Task: estimate the ML-r2SCAN with hybrid band edges result for the amorphous Al0.9Ba0.1O1.45/GaP heterojunction (remark: a learned potential made the glass; this method failed a lab check).
Answer: ΔEc (barrier for electrons) 1.79 eV

Q: What does ML-r2SCAN with hybrid band edges give for the amorphous Ti0.6P0.4O2.2/4H-SiC heterojunction (remark: a learned potential made the glass; this method failed a lab check)?
A: The ΔEc (barrier for electrons) is 0.61 eV.

Task: estimate the ML-r2SCAN with hybrid band edges result for the amorphous Mg0.9P0.1O1.15/Si heterojunction (remark: a learned potential made the glass; this method failed a lab check).
Answer: ΔEc (barrier for electrons) 1.75 eV

Q: What does ML-r2SCAN with hybrid band edges give for the amorphous Si0.8Ti0.2O1.22N0.52/4H-SiC heterojunction (remark: a learned potential made the glass; this method failed a lab check)?
A: The ΔEc (barrier for electrons) is 1.10 eV.

Task: estimate the ML-r2SCAN with hybrid band edges result for the amorphous Ti0.2Hf0.8O2/InP heterojunction (remark: a learned potential made the glass; this method failed a lab check).
Answer: ΔEc (barrier for electrons) 2.10 eV

Task: estimate the ML-r2SCAN with hybrid band edges result for the amorphous Y0.7Ga0.3O1.5/InGaAs2 heterojunction (remark: a learned potential made the glass; this method failed a lab check).
Answer: ΔEc (barrier for electrons) 2.25 eV

Task: estimate the ML-r2SCAN with hybrid band edges result for the amorphous Hf0.7Al0.3O1.85/4H-SiC heterojunction (remark: a learned potential made the glass; this method failed a lab check).
Answer: ΔEc (barrier for electrons) 1.02 eV

Q: What does ML-r2SCAN with hybrid band edges give for amorphous Sc0.7Si0.3O1.65 on monolayer WSe2 (remark: a learned potential made the glass; this method failed a lab check)?
A: The ΔEc (barrier for electrons) is 1.90 eV.

Task: estimate the ML-r2SCAN with hybrid band edges, after melting in r2SCAN result for amorphous Ti0.8Al0.2O1.16N0.5 on Si (remark: this method failed a lab check).
Answer: ΔEc (barrier for electrons) -0.10 eV

Task: estimate the ML-r2SCAN with hybrid band edges result for the amorphous Sc0.9Al0.1O1.5/MoTe2 monolayer heterojunction (remark: a learned potential made the glass; this method failed a lab check).
Answer: ΔEc (barrier for electrons) 2.29 eV

Q: What does ML-r2SCAN with hybrid band edges give for the amorphous Hf0.6Nb0.4O2.2/Si heterojunction (remark: a learned potential made the glass; this method failed a lab check)?
A: The ΔEc (barrier for electrons) is 0.57 eV.

Q: What does ML-r2SCAN with hybrid band edges give for the amorphous Nd0.6Sm0.4O1.09N0.27/GaN heterojunction (remark: a learned potential made the glass; this method failed a lab check; 4f levels left out)?
A: The ΔEc (barrier for electrons) is 0.83 eV.

Task: estimate the ML-r2SCAN with hybrid band edges result for the amorphous Al0.9B0.1O1.29N0.14/GaN heterojunction (remark: a learned potential made the glass; this method failed a lab check).
Answer: ΔEc (barrier for electrons) 2.63 eV

Q: What does ML-r2SCAN with hybrid band edges give for the amorphous Sc0.7Sr0.3O1.22Tb0.52/GaN heterojunction (remark: a learned potential made the glass; this method failed a lab check; 4f levels left out)?
A: The ΔEc (barrier for electrons) is 1.16 eV.

Task: estimate the ML-r2SCAN with hybrid band edges result for the amorphous Ga0.6Sn0.4O1.7/GaN heterojunction (remark: a learned potential made the glass; this method failed a lab check).
Answer: ΔEc (barrier for electrons) -0.66 eV

Task: estimate the ML-r2SCAN with hybrid band edges result for the amorphous Nd2Si2O7/WSe2 monolayer heterojunction (remark: a learned potential made the glass; this method failed a lab check; 4f levels left out).
Answer: ΔEc (barrier for electrons) 2.36 eV